Estimated by a model fitted to DFT

zinc blende SiGe [F-43m, #216], (Au_Ge + V_Ge) complex, alloy in an ordered configuration by ML-hybrid DFT (HSE06) => binding energy of the complex for (Au_Ge-V_Ge)²⁻ formed from Au_Ge⁻ + V_Ge⁻ (positive means attraction) 1.08 eV
zinc-blende ZnS [F-43m], Ga on Zn's site next to interstitial F by ML-hybrid DFT (HSE06) => binding energy of the complex for (Ga_Zn-F_i)⁺ formed from Ga_Zn⁺ + F_i⁰ (positive means attraction) 0.13 eV
HZO [Pc, #7], (As_O + Se_O) complex, alloy in an ordered configuration by estimated hybrid DFT (HSE06) => binding energy of the complex for (As_O-Se_O)⁺ formed from As_O⁺ + Se_O⁰ (positive means attraction) 1.11 eV
C-type yttria, (Mo_Y + N_O) complex by ML-hybrid DFT (HSE06) => binding energy of the complex for (Mo_Y-N_O)⁴⁺ formed from Mo_Y²⁺ + N_O²⁺ (positive means attraction) 0.12 eV
2H-molybdenum disulphide [P6_3/mmc, #194], (Lu_Mo + V_Mo) complex by ML-predicted hybrid DFT (HSE06) => binding energy of the complex for (Lu_Mo-V_Mo)³⁻ formed from Lu_Mo⁻ + V_Mo²⁻ (positive means attraction) 0.19 eV
theta-Al2O3 [C2/m], C on O's site next to a vacancy of O by estimated hybrid DFT (HSE06) => binding energy of the complex for neutral defects (positive means attraction) 1.32 eV
hafnium silicate [I4_1/amd, #141], (Co_i + Mn_i) complex by ML-hybrid DFT (HSE06) => binding energy of the complex for (Co_i-Mn_i)⁵⁺ formed from Co_i²⁺ + Mn_i³⁺ (positive means attraction) -1.69 eV
hexagonal gallium nitride, (Mn_Ga + P_N) complex by surrogate hybrid DFT (HSE06) => binding energy of the complex for n-type limit, EF = Ec (positive means attraction) 0.12 eV
zincite (zinc oxide), (Al_Zn + S_O) complex by ML-hybrid DFT (HSE06) => binding energy of the complex for p-type limit, EF = Ev (positive means attraction) -0.49 eV
4H-silicon carbide, silicon-site gallium next to silicon-site vanadium by surrogate hybrid DFT (HSE06) => binding energy of the complex for (Ga_Si-vanadium_Si)²⁻ formed from Ga_Si⁻ + vanadium_Si⁻ (positive means attraction) -0.48 eV
tungstenite (tungsten disulfide) [P6_3/mmc, #194], (F_S + F_i) complex by surrogate hybrid DFT (HSE06) => binding energy of the complex for (F_S-F_i)⁰ formed from F_S⁺ + F_i⁻ (positive means attraction) 1.37 eV
cubic boron arsenide, (As_B + Ge_B) complex by ML-predicted hybrid DFT (HSE06) => binding energy of the complex for (As_B-Ge_B)²⁺ formed from As_B⁺ + Ge_B⁺ (positive means attraction) -0.46 eV
zinc-blende InP [F-43m], As on In's site next to Nb on In's site by surrogate hybrid DFT (HSE06) => binding energy of the complex for (As_In-Nb_In)³⁺ formed from As_In⁺ + Nb_In²⁺ (positive means attraction) -0.4 eV
α-calcium fluoride, (La_Ca + P_Ca) complex by surrogate hybrid DFT (HSE06) => binding energy of the complex for (La_Ca-P_Ca)²⁺ formed from La_Ca⁺ + P_Ca⁺ (positive means attraction) -0.01 eV
baddeleyite-type hafnia, (C_O + K_i) complex by ML-estimated hybrid DFT (HSE06) => binding energy of the complex for n-type limit, EF = Ec (positive means attraction) 0.49 eV
periclase (magnesium oxide), (Hf_Mg + Re_Mg) complex by estimated hybrid DFT (HSE06) => binding energy of the complex for (Hf_Mg-Re_Mg)⁴⁺ formed from Hf_Mg²⁺ + Re_Mg²⁺ (positive means attraction) -1.6 eV